Surrogate-model predictions

| Formula | Symmetry | System | Theory | Remark | Result |
|---|---|---|---|---|---|
| c-BN | - | one Be atom in place of a host B atom in the first coordination shell of a single Fe interstitial | ML-HSE06 | - | binding energy at E_F = the valence band's top 2.22 eV |
| β-Si3N4 | - | Al on Si's site next to In on Si's site | ML-estimated HSE06 | - | binding energy, neutral complex from neutral partners 0.37 eV |
| hafnon (HfSiO4) | - | substitutional Cd on the Si sublattice paired with Mg in place of one Si atom | surrogate HSE06 | - | binding energy (positive if they attract) (Fermi level at mid-gap) -1.43 eV |
| SiC | - | interstitial Ca atom in charge state +2, 3C | ML-r2SCAN | - | migration barrier 2.25 eV |
| alpha-quartz SiO2 | - | nearest-neighbour configuration of substitutional P on the O site and As substituting for Si | surrogate HSE06 | shallow levels aren't counted | ε(+3/+2) referenced to the valence band edge 0.31 eV |
| wurtzite GaN | P63mc | Ga on N's site next to interstitial vanadium (V, which isn't a vacancy) | ML-estimated HSE06 | - | pair binding energy for Ga_N (q = 0) + vanadium_i (q = +1) ⇌ (Ga_N–vanadium_i) (q = +1) (isolated defects minus complex) 2.48 eV |
| 2H-AlN | - | Fe_Al-Ga_N pair | ML-estimated HSE06 | shallow levels aren't counted | energy of the -2/-3 transition below the conduction band bottom 0.22 eV |
| anatase TiO2 | - | nearest-neighbour pair of Y on the Ti sublattice and a single Sn atom replacing Ti | ML-estimated HSE06 | - | pair binding energy at total charge -1 -0.06 eV |
| YOF | R-3m | niobium hopping via vacancies, rhombohedral, on Y's site, paired with a vacancy of Y, charge -1 | estimated r2SCAN | - | activation energy for migration 3.49 eV |
| Ru | P63/mmc | Cu substituting Ru and migrating via a Ru vacancy, hcp | ML-r2SCAN | - | migration energy 2.08 eV |
| β-Ga2O3 | C2/m | Mg on Ga's site next to interstitial Ga | ML-estimated HSE06 | - | neutral binding energy 4.17 eV |
| tetragonal GeO2 | - | nearest-neighbor pair of an extra, interstitial Fe atom and Te substituting for O | surrogate HSE06 | shallow levels aren't counted | transition level above valence band (+1/0) 3.4 eV |
| SiGe | F-43m | Mg migration by the interstitial mechanism, ordered zinc-blende, charge 0 | ML-r2SCAN | - | diffusion barrier 1.41 eV |
| LiTaO3 | R3c | S atom at an interstitial site with charge -2, rhombohedral | ML-HSE06 | - | hopping barrier for long-range diffusion 1.17 eV |
| zinc-blende ZnS | F-43m | nearest-neighbour configuration of the Al-on-Zn substitution and one C atom in place of a host S atom | ML-HSE06 | - | binding energy (positive if they attract) (Al_Zn(+1) + C_S(-1) → Al_Zn–C_S(0)) 0.92 eV |
| monoclinic HfO2 | - | nearest-neighbor pair of a N interstitial and the O vacancy | surrogate HSE06 | - | binding energy with pair and constituents neutral 3.41 eV |